At the ML-r2SCAN level, Li2Mg2Ti12O11 (Fd-3m) shows a Young's modulus E of 274 GPa. According to ML-r2SCAN, Ti3Au2Si4 (I4/mmm) has a Young's modulus E of 170 GPa. According to ML-r2SCAN, VMoNi6 (P-6m2) has a Young's modulus E of 268 GPa. According to ML-r2SCAN, Ta4CN3 (P-3m1) has a Young's modulus E of 504 GPa. According to ML-r2SCAN, Rb5Be3Fe8GeS15 (P2/m) has a Young's modulus E of 39.8 GPa. At the ML-r2SCAN level, Sc4Ni3Te (Cmmm) shows a Young's modulus E of 92 GPa. According to ML-r2SCAN, La7ScAl8Zn2Ga14Ir8 (P4/nmm) has a Young's modulus E of 131 GPa. According to ML-r2SCAN, LaAl4C3N (Cm) has a Young's modulus E of 268 GPa. At the ML-r2SCAN level, Hf2Ge2PTe (P4mm) shows a Young's modulus E of 160 GPa. According to ML-r2SCAN+U, RbMnO2 (Amm2) has a Young's modulus E of 63 GPa. According to ML-PBEsol, EuVSb (I4/mmm) has a Young's modulus E of 86 GPa. According to ML-r2SCAN+rVV10, InSb2S4Cl (C2/m) has a Young's modulus E of 51 GPa. According to ML-r2SCAN, Na2Hf5In5Sn3Ge3 (R3) has a Young's modulus E of 91 GPa. At the ML-r2SCAN level, HfZr3C2 (Imm2) shows a Young's modulus E of 206 GPa. According to ML-r2SCAN, Hf5Ti3Mn5Co5Pt2 (P4mm) has a Young's modulus E of 216 GPa. According to ML-r2SCAN, MgTiPtIn (P4mm) has a Young's modulus E of 119 GPa.